Rough figures, taken from calculations and perturbed at random

4H-SiC, As on Si's site next to a vacancy of C by approximate HSE06 → charge transition level (0/-1) below the conduction band minimum 0.44 eV